These calculated values have been blurred a little, so none is exact

At the approximate HSE06 level, a B$_{\mathrm{Si}}$-O$_{\mathrm{C}}$ pair in 3C-silicon carbide in F$\bar{4}$3m, no. 216 shows an E$_{b}$ (E$_{F}$ at midgap, positive if bound) of 2.43 eV.
According to approximate HSE06, a F$_{\mathrm{O}}$-N$_{\mathrm{O}}$ pair in monoclinic zirconium dioxide in P2$_{1}$/c, no. 14 (remark: F_O–N_O(+6) may not be converged) has an E$_{b}$ ((F$_{\mathrm{O}}$–N$_{\mathrm{O}}$) (q = +6) formed from F$_{\mathrm{O}}$ (q = +1) + N$_{\mathrm{O}}$ (q = +5), positive if bound) of -0.93 eV.